These calculated values have been blurred a little, so none is exact

| formula | space group | system | theory | remark | binding energy (positive if they attract) (N_O(-1) + W_Hf(-4) → N_O–W_Hf(-5)) [eV] |
|---|---|---|---|---|---|
| HfZrO4 | Pc | nearest-neighbor pair of tungsten in place of one hafnium atom and nitrogen substituting for oxygen, an ordered alloy | approximate HSE06 | some electrons of N_O–W_Hf(-5) may be the host's own; N_O–W_Hf(-5) may not be converged; some electrons of W_Hf(-4) may be the host's own; a level of N_O–W_Hf may be missing | -0.61 |